Estimated by a model fitted to DFT

P4/mbm V$_{3}$B$_{2}$ (201)/Fm-3m Ag (100)
functional: ML-estimated r2SCAN+rVV10
work of separation per unit area: 2.73 J m-2

Pmc2$_{1}$ InGaN$_{2}$ (110) [wurtzite (10-10)]/R-3m RbLuO$_{2}$ (10-14)
functional: ML-estimated r2SCAN+rVV10
work of separation per unit area: 0.97 J m-2

Fm-3m MgS (100)/Pnma SrZrO$_{3}$ (010)
functional: ML-estimated r2SCAN+rVV10
work of separation per unit area: 0.83 J m-2

CuPd (110) deposited on Si-terminated CoSi (111)
functional: ML-estimated r2SCAN+rVV10
remark: this method has passed no lab check, and failed one on pairs that react
interface separation energy: 3.55 J m-2

P63/mmc Ru(0001) on P63/mmc Ta2AlC(0001)
functional: ML-estimated r2SCAN+rVV10
work of separation per unit area: 6.12 J m-2

P-3m1 CaI$_{2}$ (0001)/Fm-3m BaF$_{2}$ (111)
functional: ML-estimated r2SCAN+rVV10
work of separation per unit area: 0.25 J m-2

Fm-3m Th(111) on F-43m ZrCoBi(100)
functional: ML-estimated r2SCAN+rVV10
remark: this method failed a lab check: work of separation
work of separation per unit area: 2.52 J m-2

Pm-3m YbIn(110) on Pnma Co2Si(100)
functional: ML-estimated r2SCAN+rVV10
work of separation per unit area: 3.14 J m-2

Fd-3m LaRu$_{2}$ (110)/P2$_{1}$/m PbTi$_{3}$O$_{7}$ (100)
functional: ML-estimated r2SCAN+rVV10
remark: this method failed a lab check: work of separation
work of separation per unit area: 1.97 J m-2

P-6m2 MoC (10-10)/P4$_{2}$/mnm IrO$_{2}$ (101)
functional: ML-estimated r2SCAN+rVV10
work of separation per unit area: 3.33 J m-2

C2/m CuAl (001)/P6$_{3}$/mmc MnSb (10-10)
functional: ML-estimated r2SCAN+rVV10
work of separation per unit area: 1.89 J m-2

Ta (110) deposited on V-terminated SrVO$_{3}$ (001)
functional: ML-estimated r2SCAN+rVV10
remark: this method has passed no lab check, and failed one on pairs that react
interface separation energy: 3.65 J m-2